Surrogate-model predictions

Crystal, Space group, System, Functional, Result
α-aluminum oxide, -, complex formed by Al-site Be and interstitial Al (Be_Al–Alᵢ), ML-estimated HSE06, "pairing energy ((Be_Al–Alᵢ) (q = 0) formed from Be_Al (q = -1) + Alᵢ (q = +1), energy cost of separating the pair) 1.83 eV"
cubic zinc sulphide, -, complex formed by Zn-site P and a H interstitial (P_Zn–Hᵢ), ML-predicted HSE06, "pairing energy ((P_Zn–Hᵢ) (q = -1) formed from P_Zn (q = 0) + Hᵢ (q = -1), energy cost of separating the pair) 1.02 eV"
cubic gallium phosphide, -, complex formed by P-site S and P-site Se (SP–SeP), ML-estimated HSE06, "pairing energy (Fermi level at the valence band maximum, energy cost of separating the pair) -0.34 eV"
carbon, "Fd3̄m, #227", complex formed by substitutional S and substitutional Te (SC–TeC), ML-estimated HSE06, "pairing energy ((S_C–Te_C) (q = +1) formed from S_C (q = +1) + Te_C (q = 0), energy cost of separating the pair) 1.96 eV"
2H-tungsten disulfide, "P6₃/mmc, #194", complex formed by a C interstitial and a H interstitial (Cᵢ–Hᵢ), ML-predicted HSE06, "pairing energy ((Cᵢ–Hᵢ) (q = 0) formed from Cᵢ (q = 0) + Hᵢ (q = 0), energy cost of separating the pair) 2.47 eV"
bixbyite indium(III) oxide, -, complex formed by In-site Na and In-site Si (NaIn–SiIn), surrogate HSE06, "pairing energy ((Na_In–Si_In) (q = -1) formed from Na_In (q = -2) + Si_In (q = +1), energy cost of separating the pair) 1.17 eV"
CuAu-type InGaAs₂, -, "complex formed by In-site Mg and Ga-site Mn (MgIn–MnGa), an ordered alloy", ML-predicted HSE06, "pairing energy (neutral pair from neutral constituents, energy cost of separating the pair) 0.06 eV"
hexagonal La2O3, P-3m1, Mo on La's site next to N on O's site, estimated HSE06, "pairing energy ((Mo_La–N_O) (q = -2) formed from Mo_La (q = -1) + N_O (q = -1), energy cost of separating the pair) 0.54 eV"
cubic indium phosphide, "F4̄3m, #216", complex formed by P-site Se and a Na interstitial (Se_P–Naᵢ), ML-HSE06, "pairing energy (neutral pair from neutral constituents, energy cost of separating the pair) -0.39 eV"
c-silicon, -, complex formed by substitutional F and substitutional Sn (FSi–SnSi), estimated HSE06, "pairing energy ((F_Si–Sn_Si) (q = -1) formed from F_Si (q = -1) + Sn_Si (q = 0), energy cost of separating the pair) 0.9 eV"
3C-silicon carbide, "F4̄3m, #216", complex formed by C-site B and C-site S (BC–SC), ML-predicted HSE06, "pairing energy (neutral pair from neutral constituents, energy cost of separating the pair) 2.51 eV"
rutile TiO2, P42/mnm, Ag on Ti's site next to La on Ti's site, ML-estimated HSE06, "pairing energy (Fermi level in the middle of the gap, energy cost of separating the pair) -0.06 eV"
MgO, Fm-3m, In on Mg's site next to interstitial Li, surrogate HSE06, "pairing energy ((In_Mg–Liᵢ) (q = +1) formed from In_Mg (q = 0) + Liᵢ (q = +1), energy cost of separating the pair) 0.08 eV"
h-BN, P63/mmc, C on B's site next to Se on N's site, ML-predicted HSE06, "pairing energy ((C_B–Se_N) (q = 0) formed from C_B (q = 0) + Se_N (q = 0), energy cost of separating the pair) 2.24 eV"
o-hafnia, "Pca2₁, #29", complex formed by Hf-site B and Hf-site W (BHf–WHf), estimated HSE06, "pairing energy ((B_Hf–W_Hf) (q = -1) formed from B_Hf (q = -1) + W_Hf (q = 0), energy cost of separating the pair) 0.3 eV"
cubic cadmium telluride, -, complex formed by Te-site P and a Fe interstitial (P_Te–Feᵢ), surrogate HSE06, "pairing energy ((P_Te–Feᵢ) (q = 0) formed from P_Te (q = -1) + Feᵢ (q = +1), energy cost of separating the pair) 0.62 eV"
2H-aluminum nitride, -, complex formed by Al-site Sr and a N-site vacancy (SrAl–VN), ML-HSE06, "pairing energy (neutral pair from neutral constituents, energy cost of separating the pair) 5.21 eV"
antiferrodistortive STO, -, complex formed by Ti-site Ag and Ti-site Cu (AgTi–CuTi), ML-predicted HSE06, "pairing energy ((Ag_Ti–Cu_Ti) (q = -5) formed from Ag_Ti (q = -3) + Cu_Ti (q = -2), energy cost of separating the pair) -0.23 eV"
HfZrO4, Pc, "Se on O's site next to interstitial H, an ordered alloy", ML-estimated HSE06, "pairing energy ((Se_O–Hᵢ) (q = -3) formed from Se_O (q = -2) + Hᵢ (q = -1), energy cost of separating the pair) 0.51 eV"
alpha-tin monoxide, "P4/nmm, #129", complex formed by Sn-site B and O-site I (BSn–IO), estimated HSE06, "pairing energy ((B_Sn–I_O) (q = 0) formed from B_Sn (q = -1) + I_O (q = +1), energy cost of separating the pair) 1.04 eV"
IGZO, "P2/m, #10", "complex formed by In-site Al and Ga-site Na (AlIn–NaGa), an ordered alloy", ML-HSE06, "pairing energy ((Al_In–Na_Ga) (q = +1) formed from Al_In (q = 0) + Na_Ga (q = +1), energy cost of separating the pair) 0.59 eV"
monoclinic zirconium dioxide, -, complex formed by O-site F and a Cu interstitial (F_O–Cuᵢ), ML-estimated HSE06, "pairing energy ((F_O–Cuᵢ) (q = -1) formed from F_O (q = 0) + Cuᵢ (q = -1), energy cost of separating the pair) 0.46 eV"
germanium-I, -, complex formed by substitutional As and substitutional Be (AsGe–BeGe), ML-predicted HSE06, "pairing energy (Fermi level at the conduction band minimum, energy cost of separating the pair) 0.74 eV"
2H-molybdenum disulphide, "P6₃/mmc, #194", complex formed by Mo-site Sr and a Li interstitial (Sr_Mo–Liᵢ), ML-estimated HSE06, "pairing energy (neutral pair from neutral constituents, energy cost of separating the pair) 1.73 eV"